# Estimates from a network trained on simulations for materials that may not exist

ML-r²SCAN+rVV10 predicts that Rh(111) on TiSi2(111) (C49 structure) (remark: this method failed a lab check) has an interface separation energy of 4.6 J/m2.

ML-r²SCAN gives amorphous Ge41Co7S52 (remark: a learned potential made the glass) a total dielectric constant (electronic + ionic) of 16.